At the ML-r2SCANh level, TlAsO2 in Pm (remark: without LO-TO splitting) shows a highest optical phonon frequency at Γ of 749 cm⁻¹.
According to ML-r2SCAN+rVV10, BaBrI in Pnma (remark: without LO-TO splitting) has a highest optical phonon frequency at Γ of 126 cm⁻¹.
According to ML-DFT (r2SCAN), Zr3Sc5Nb2Bi3O26 in P1 (remark: without LO-TO splitting) has a highest optical phonon frequency at Γ of 777 cm⁻¹.
At the ML-DFT (r2SCAN) level, hexagonal ScCuO2 in P6_3/mmc (remark: without LO-TO splitting) shows a highest optical phonon frequency at Γ of 741 cm⁻¹.
At the ML-DFT (r2SCAN) level, CdSeO4 in Pmn21 (remark: without LO-TO splitting) shows a highest optical phonon frequency at Γ of 919 cm⁻¹.
At the ML-r2SCAN+rVV10 level, monoclinic GaAgTeS in Cc (remark: without LO-TO splitting) shows a highest optical phonon frequency at Γ of 336 cm⁻¹.
At the ML-r2SCANh level, hexagonal ZrSrSi3O9 in P-6c2 (remark: without LO-TO splitting) shows a highest optical phonon frequency at Γ of 1141 cm⁻¹.
At the ML-r2SCAN+rVV10 level, tetragonal Ca2SiAg3SbTe4P in P4/mmm (remark: without LO-TO splitting) shows a highest optical phonon frequency at Γ of 366 cm⁻¹.
At the ML-DFT (r2SCAN) level, K2ZnF4 in P21/c (remark: without LO-TO splitting) shows a highest optical phonon frequency at Γ of 493 cm⁻¹.
According to ML-DFT (r2SCAN), orthorhombic Cd2SiS4 in Pnma (remark: without LO-TO splitting) has a highest optical phonon frequency at Γ of 558 cm⁻¹.
According to ML-HSEsol, rhombohedral In2TeSe in R3m (remark: without LO-TO splitting) has a highest optical phonon frequency at Γ of 213 cm⁻¹.
At the ML-r2SCAN+rVV10 level, orthorhombic AgLaBaTe2Se in Cmcm (remark: without LO-TO splitting) shows a highest optical phonon frequency at Γ of 163 cm⁻¹.
At the ML-r2SCAN+U level, RaFe3O(TaO4)3 in P21/m (remark: without LO-TO splitting) shows a highest optical phonon frequency at Γ of 915 cm⁻¹.
At the ML-DFT (r2SCAN) level, tetragonal Y2MnO6 in P4_2/mnm (remark: without LO-TO splitting) shows a highest optical phonon frequency at Γ of 734 cm⁻¹.
At the ML-r2SCAN+rVV10 level, monoclinic In3BiTe6 in P2_1/m (remark: without LO-TO splitting) shows a highest optical phonon frequency at Γ of 172 cm⁻¹.
According to ML-r2SCAN+U, Lu2NiGeO6 in R-3 (remark: without LO-TO splitting) has a highest optical phonon frequency at Γ of 698 cm⁻¹.